# Approximate values from a learned model for materials that may not exist (not first-principles results)

When 1L GaSe/Fe(110) is calculated with ML-r²SCAN+rVV10, the unrelaxed W_sep is 1.07 J m⁻². We ran ML-r²SCAN+rVV10 on bilayer ThS2I2 (remark: this method failed a lab check) and found that its work of adhesion is 0.205 J m⁻². When Ta₂₈Ti₄Al₇InGe₈ in P4̄m2, tetragonal is calculated with ML-r2SCAN meta-GGA, the room-temperature resistivity is 135 μΩ·cm. We ran ML-r²SCAN with hybrid band edges on YO₁.₀₉N₀.₂₇/1L MoSe₂ (remark: a learned potential made the glass; this method failed a lab check) and found that its conduction band offset ΔEc (positive if lower in the semiconductor) is 2.53 eV. When P vacancy in Ca3Si8P14 in P21/c is calculated with ML-r²SCAN with HSE06 band edges (remark: further charges may be stable), the transition level ε(-/0) measured from the VBM is 1.20 eV. We ran an ML model of a dielectric-dependent hybrid+SOC on the BaTiₓGe₁₋ₓO₃ (x = 0.75)–CaSnO₃ heterointerface on SrTiO₃(001) (remark: this method failed a lab check) and found that its conduction band offset ΔEc (positive if lower in the first layer) is 0.84 eV. When the YRh/GaP(100) interface is calculated with ML-r2SCAN meta-GGA, the γ_int is -0.37 J m⁻². When the TiSi/ZnS(001) interface is calculated with ML-r2SCAN meta-GGA, the γ_int is 0.27 J m⁻². We ran ML-r2SCAN meta-GGA on LiNb₅O₈ in P2₁/c, monoclinic and found that its modulus of rigidity is 77 GPa. We ran ML-r²SCAN+U+rVV10 on the (10-11) surface of CaNi3(CO3)4 in R32 and found that its ionization potential is 6.28 eV. We ran ML-r2SCAN meta-GGA on a neutral Sb vacancy in K2Sb2Te3 in R-3m (Sb-rich) and found that its defect formation enthalpy ΔHf is 0.73 eV. When C₃H₄RbN₉O₃ in P1̄, triclinic is calculated with ML-r²SCAN+rVV10, the hole effective mass mh* is 14.2 m_0. When NbNi₆Al in Fm3̄m, cubic is calculated with ML-r2SCAN meta-GGA, the plasma energy ħω_p is 2.14 eV. We ran ML-HSE06 hybrid DFT on BaSb₂S₄ in Cmcm, orthorhombic and found that its predicted electronic band gap is 0.59 eV. We ran ML-r2SCAN meta-GGA on Ba₃CaSn₂O₈ (110) in Imma, orthorhombic (from the bulk band edges) and found that its ionization potential is 4.73 eV. We ran ML-r2SCAN meta-GGA on Y₃IrS₂ in P4₂/nmc, tetragonal and found that its modulus of rigidity is 46.0 GPa. When Al2Te3 in Pbcn is calculated with ML-r2SCAN meta-GGA, the static k value is 9.3. When a Mg(0001) coating on antifluorite-type Li₂O(110) is calculated with ML-r²SCAN+rVV10 with HSE06 band edges, the n-SBH is 2.75 eV. When C₅H₇F₂ClN₂O in P2₁/c, monoclinic is calculated with ML-r²SCAN+rVV10, the electron effective mass is 5.9 m_0. We ran ML-r²SCAN+rVV10 on Cd₃In₂S₆ (123̄8) in R3, rhombohedral (from the bulk band edges) and found that its ionization potential is 6.42 eV. We ran ML-r²SCAN+rVV10 with HSE06 band edges on Fm-3m Au(100) on Cc Ga2S3(010) (remark: this method failed a lab check) and found that its n-SBH is 1.61 eV. We ran ML-r²SCAN+rVV10 on Ba₃SrZn₄P₄At₄ in R3̄m, rhombohedral and found that its formation enthalpy is -1.12 eV per atom. We ran ML-r²SCAN+rVV10 on KLiSnF₆ in P312, trigonal and found that its predicted electronic band gap is 6.57 eV. When LaTi₂Fe₆Ni₄Pt₂ in P3m1, trigonal is calculated with ML-r2SCAN meta-GGA, the modulus of rigidity is 56 GPa. We ran ML-r²SCAN+rVV10 on AgHg₂GaSe₄ (102) in I4̄2m, tetragonal (from the bulk band edges) and found that its ionization potential is 5.61 eV. We ran ML-r²SCAN+rVV10 on tetragonal BaNb₄O₆(001) grown on cubic CaO(100) (remark: this method failed a lab check) and found that its interfacial work of separation is 0.96 J m⁻². We ran ML-r²SCAN+rVV10 on 1L HfS₂/ZrSiSe and found that its unrelaxed W_sep is 0.25 J m⁻². When Ca3Au2Ge in Cmmm is calculated with ML-r2SCAN meta-GGA, the plasma energy ħω_p is 4.85 eV. We ran ML-r²SCAN+rVV10 on C14H10N4O3 in P-1 and found that its hole effective mass mh* is 7.6 m_0. We ran ML-r2SCAN meta-GGA on CaIn₂O₄ in Fd3̄m, cubic and found that its electronic part of the relative permittivity (εel) is 3.67. We ran ML-HSE06 hybrid DFT on Ni₉Zn₂In in P3̄m1, trigonal and found that its predicted electronic band gap is 0.00 eV. We ran an ML model of a dielectric-dependent hybrid+SOC on the KNbO₃–CaZrO₃ heterointerface on SrTiO₃(001) (remark: this method failed a lab check) and found that its valence band offset ΔEv (positive if lower in the second layer) is 0.31 eV.